Estimated by a model fitted to DFT

ML-predicted r2SCAN+rVV10 run on AgCl(100) with a KCl(100) overlayer finished: separation work = 0.36 J/m²
ML-predicted r2SCAN+rVV10 run on GeS(100) with a Hf₃Te₂(001) overlayer (remark: this method failed a lab check: work of separation) finished: separation work = 0.33 J/m²